Rough figures, taken from calculations and perturbed at random

Within approximate DFT-HSE06, a silicon interstitial next to arsenic at a substitutional site in elemental silicon-I (remark: As_Si–Si_i(0) has rearranged away from the named sites; As_Si–Si_i(-1) has rearranged away from the named sites) is found to have a (0/−1) defect level above the top of the valence band of 1.01 eV.
Within approximate DFT-HSE06, carbon replacing nitrogen next to boron replacing aluminum in w-aluminium nitride is found to have a (0/−1) defect level above the top of the valence band of 1.43 eV.
Within approximate DFT-HSE06, the oxygen vacancy next to zirconium replacing scandium in C-type scandium sesquioxide is found to have a pairing energy (Zr(Sc)′ + V(O)′ ⇌ (Zr(Sc)-V(O))′′, energy cost of separating the pair) of 0.93 eV.
Within approximate DFT-HSE06, Sn on Ga's site next to a vacancy of N in wurtzite GaN [P63mc] is found to have a (+2/+1) defect level above the top of the valence band of 3.23 eV.